These calculated values have been blurred a little, so none is exact.

Our approximate r2SCAN estimate of the metastable acceptor level (0/-) above Ev for C_O-Zr_Hf in monoclinic hafnium(IV) oxide (P2_1/c, no. 14) is 2.2 eV.
With the approximate HSE06 functional, the metastable transition level (5+/4+) above Ev for N_O-V_O in bixbyite diindium trioxide (Ia-3, no. 206) (remark: the host may rearrange around N_O–v_O(+4)) works out to about 0.46 eV.
The electron Schottky barrier shift ΔφBn obtained with approximate HSE06+SOC for an atom of phosphorus inserted among 3 Ti and 3 Si neighbours in a void of the amorphous Ti0.50Si0.50 contact film on Si (sample no. 23, site no. 1) is -0.03 eV.
In the approximate r2SCAN description of Ga_Cd-V_Te in cadmium(II) telluride, the transition level (3+/+) above Ev is about 0.81 eV.
Entry for C for Si in plane 4 (site 1, with 2 Ge and 2 Si as neighbours) at a contact of amorphous Ti0.62(Si,Ge)0.38 on Si0.5Ge0.5, sample 1: approximate r²SCAN (VASP, relaxed, cutoff ev: 500) E_seg (bulk → site) = about -0.01 eV.
Turning to the 2× supercell of a Σ27(115) Cu GB with S_Cu at the large-volume site, the approximate r²SCAN (Ansatz, on a learned potential's structure, coarse mesh) E_seg per defect amounts to -0.65 eV.
As for Ta diffusing interstitially in zircon-type hafnium(IV) silicate (I4_1/amd, no. 141, q = +2, unpaired electrons: 1), the upper limit on E_mig for 3D diffusion with approximate r2SCAN comes out at about 3.1 eV.
In the approximate HSE06 description of F_O-Si_Hf in ordered Hf0.5Zr0.5O2 (Pc, no. 7, ordered alloy), the metastable donor level (+/0) above Ev is 5.1 eV.
Density functional theory with approximate r2SCAN puts the three-dimensional migration energy for diffusion of the F_O-V_O complex in α-quartz germanium(IV) oxide (P3_121, no. 152, q = +1) at about 3.24 eV.
What does approximate r2SCAN give for the highest solute-jump saddle-point energy Esp of Ti migration by the vacancy mechanism in InP (F-43m, zinc-blende, on In's site, paired with a vacancy of In, charge -2)? 0.88 eV.
Applied to diffusion of the Mo_Cu-V_Cu complex in copper, approximate r2SCAN gives the vacancy formation energy (VFE) as 2.00 eV.
In the approximate r²SCAN+rVV10 with HSE06 band edges description of a SiO2(001) (P4_12_12)/NaI(100) (Fm-3m) junction, the conduction band step from NaI to SiO2 is 1.07 eV.
For the In0.125Al0.5Ga0.375As0.5625P0.4375/In0.125Al0.6875Ga0.1875As0.3125P0.6875 interface, strained to GaAs (001), the approximate HSE06+SOC valence band step from In0.125Al0.6875Ga0.1875As0.3125P0.6875 to In0.125Al0.5Ga0.375As0.5625P0.4375 is about 0.2 eV.
Going by approximate r2SCAN, the energy barrier for migration in at least the [1 0 1] direction for diffusion of the Ti_Ni-V_Ni complex in fluorite-type nickel disilicide (Fm-3m, no. 225) (remark: In r2SCAN the search met a form with two or more host atoms on other elements' sites, 1.3 eV under the path's top; The r2SCAN search in 96 sites also met a path whose top is at only about 2.2 eV) should be about 2.5 eV.
When Ag diffusing interstitially in zinc-blende boron nitride (F-43m, no. 216, q = 0, unpaired electrons: 1) is treated with approximate HSE06, the three-dimensional migration energy is about 2.41 eV.
Approximate HSE06 puts the pair binding energy (As_Si[+] + P_C[+] → (As_Si-P_C)[2+], positive if bound) for As_Si-P_C in 4H-carborundum (P6_3mc, no. 186) (remark: As_Si–P_C(+2) can rearrange into a lower defect) at -0.39 eV.
In the case of B_Ga-O_As in gallium monoarsenide (remark: B_Ga–O_As(-3) has rearranged away from the named sites; the host may rearrange around O_As(-1)), the pair binding energy (n-type limit, EF = Ec, positive if bound) from approximate HSE06 is 0.89 eV.
